Neural-network predictions (not simulated directly):

| Crystal | Symmetry | Case | Theory | Remark | Result |
|---|---|---|---|---|---|
| CrP2–Cd2SeTe(001) interface | - | - | ML-r²SCAN with HSE06 band edges | this method failed a lab check | barrier height ΦBn 0.19 eV |
| LaLiTe2 | P-421m | (001) surface, from the bulk band edges | ML-r²SCAN+rVV10 | - | VBM depth below vacuum 4.86 eV |
| ZnSe0.3125Te0.6875/AlSb heterostructure on a (001) In0.125Al0.875Sb substrate | - | - | ML-HSE06 + SOC | this method failed a lab check | conduction-band offset (AlSb minus ZnSe0.3125Te0.6875) 0.46 eV |
| a-Te0.68P0.29As0.03 | - | - | ML-r²SCAN with HSE06's shift | a learned potential made the glass; this method failed a lab check | estimated optical band gap (Tauc) 0.56 eV |
| Sr4Mn3IrO12 | P4/m | - | ML-r²SCAN | - | B0 169 GPa |
| Ga2Se2S | R-3m | - | ML-HSE06 | - | estimated E_gap 0.83 eV |
| IrTe2–AlN(0001) interface | - | - | ML-r²SCAN | - | specific interface energy γi 2.01 J m-2 |
| La3ScO6 | Cmc2_1 | oxygen self-interstitial, growth conditions giving the lowest defect formation energy | ML-r²SCAN with HSE06 band edges | further charges may be stable | defect formation energy at mid-gap 0.28 eV |